A fitted model's guesses for known or invented materials (not simulated directly):

[ML-DFT-r2SCAN] AuGaTiZn (space group Pmmm): solar-weighted absorptance of an optically thick sample = 46.4 %
[ML-r2SCAN+rVV10] In2Te2Se (space group Imm2): estimated E_g^dir = 1.21 eV
[ML-DFT-r2SCAN] Ba4Ge6Ru3Sc2 (space group C2/m): cohesion energy calculated with SO coupling = 4.43 eV atom⁻¹
[ML-r2SCAN+rVV10] AgKLa2Se2Te2 (space group P2_1/c): electron DOS effective mass = 0.98 m_0
[ML-r2SCAN+rVV10 with HSE06 band edges] Er2HfS5 (space group C2/m), aluminum on the hafnium site (AlHf), under the most favorable growth conditions for the defect (remark: further charges may be stable): defect formation energy at the valence band maximum (q = 0) = 1.55 eV
[ML-r2SCAN+U] Cs2FeO10V3 (space group P2_1/c): V/N = 17.6 Å³/atom
[ML-DFT-r2SCAN] ZnCo2Cu2Pd6 (space group I4/mmm): reflectance at 650 nm = 66.5 %
[ML-DFT-r2SCAN] C8H14FN3O4Zr (space group P2_1): bandgap (r2SCAN, SOC not included) = 4.32 eV
[ML-r2SCAN+U+rVV10 shifted to the HSE06 gap] RbPbCrBr6 (space group P312): long-wavelength index of refraction = 1.92
[ML-DFT-r2SCAN] GdOPZn (space group P4/nmm): elastic stiffness C12 = 42 GPa
[ML-r2SCAN shifted to the HSE06 gap] RbBi(NO3)Cl3 (space group P21/c): maximum theoretical PV efficiency for a 0.5-micrometer-thick absorber (direct absorption only) = 0.0 %
[ML-r2SCAN+rVV10 shifted to the HSE06 gap] Br6CaPb2 (space group C2/m): RI at 589 nm = 2.16